orthorhombic barium cuprate (BaCuO₂) (Cmcm, no. 63), Mn_Cu; ML-r²SCAN with HSE06 band edges (remark: further charges may be stable); ε(0/−) − Ev: 2.42 eV
orthorhombic ordered Ga₀.₅Al₀.₅N (Pmc2₁, no. 26), vanadium replacing Ga; ML-HSE06 (remark: further charges may be stable); ε(0/−) − Ev: 4.03 eV
tetragonal CCa₃O₅ (I4/mcm, no. 140), N_O; ML-r²SCAN with HSE06 band edges (remark: further charges may be stable); ε(0/−) − Ev: 2.07 eV
orthorhombic CsSe₃TbZn (Cmcm, no. 63), Mg_Tb; ML-r²SCAN+rVV10 with HSE06 band edges (remark: further charges may be stable; 4f levels left out); ε(0/−) − Ev: 0.58 eV
MnGaAlSe4 (Pmna), Cl on Se's site; ML-r²SCAN+rVV10 with HSE06 band edges (remark: further charges may be stable); ε(0/−) − Ev: 1.79 eV
orthorhombic O₄RaS (Pnma, no. 62), S_Ra; ML-HSE06 (remark: further charges may be stable); ε(0/−) − Ev: 4.83 eV
hexagonal Al₄C₄Si (P6₃mc, no. 186), Cu_C; ML-HSE06 (remark: further charges may be stable); ε(0/−) − Ev: 0.95 eV
dmitryivanovite (calcium monoaluminate), N_O; ML-r²SCAN with HSE06 band edges (remark: further charges may be stable); ε(0/−) − Ev: 3.12 eV
orthorhombic Ca₂Se₃Sr (Immm, no. 71), Se_Ca; ML-r²SCAN with HSE06 band edges (remark: further charges may be stable); ε(0/−) − Ev: 1.83 eV
Ba2ZnC6O6N6 (R-3), O vacancy; ML-r²SCAN with HSE06 band edges (remark: further charges may be stable); ε(0/−) − Ev: 5.05 eV
monoclinic Cs₃F₆Ga (P2₁/c, no. 14), Gaᵢ; ML-HSE06 (remark: further charges may be stable); ε(0/−) − Ev: 6.46 eV
monoclinic lead(IV) fluoride (PbF₄) (P2₁/c, no. 14), Fᵢ; ML-r²SCAN with HSE06 band edges (remark: further charges may be stable); ε(0/−) − Ev: 2.60 eV
triclinic Cl₈CsH₂Sb (P1̄, no. 2), Fe_Sb; ML-HSE06 (remark: further charges may be stable); ε(0/−) − Ev: 1.43 eV
trigonal Ag₂AlGaO₄ (P3̄m1, no. 164), Ge_Al; ML-r²SCAN with HSE06 band edges (remark: further charges may be stable); ε(0/−) − Ev: 2.71 eV
La2Zr2O7 (Fd-3m), Nb on Zr's site; ML-r²SCAN with HSE06 band edges (remark: further charges may be stable); ε(0/−) − Ev: 4.56 eV
orthorhombic Ga₂KP₃Zn (Ama2, no. 40), Nd_K; ML-HSE06 (remark: further charges may be stable; 4f levels left out); ε(0/−) − Ev: 1.41 eV
monoclinic GaSe₃Tl₃ (P2₁/m, no. 11), Gaᵢ; ML-DD-RSH-CAM (remark: further charges may be stable); ε(0/−) − Ev: 1.12 eV
SrTm2As2Pd3S10 (Pnma), Sr vacancy; ML-r²SCAN+rVV10 with HSE06 band edges (remark: further charges may be stable; 4f levels left out); ε(0/−) − Ev: 0.30 eV
AgMgVO4 (Pnma), interstitial H; ML-r²SCAN with HSE06 band edges (remark: further charges may be stable); ε(0/−) − Ev: 3.57 eV
ScSbTe3 (Pnma), P on Te's site; ML-r²SCAN+rVV10 with HSE06 band edges (remark: further charges may be stable); ε(0/−) − Ev: 0.00 eV
cubic AgAsBaS₃ (P2₁3, no. 198), Ag_As; ML-HSE06 (remark: further charges may be stable); ε(0/−) − Ev: 1.13 eV
monoclinic MgO₄RbV (P2₁/m, no. 11), Mg_V; ML-r²SCAN with HSE06 band edges (remark: further charges may be stable); ε(0/−) − Ev: 3.17 eV
monoclinic Li₂Se₂SiTe₂Zn (Pc, no. 7), V_Se; ML-DD-RSH-CAM (remark: further charges may be stable); ε(0/−) − Ev: 2.65 eV
Ag2MgGeS4 (Pmn21), Mg on Ge's site; ML-r²SCAN with HSE06 band edges (remark: further charges may be stable); ε(0/−) − Ev: 0.49 eV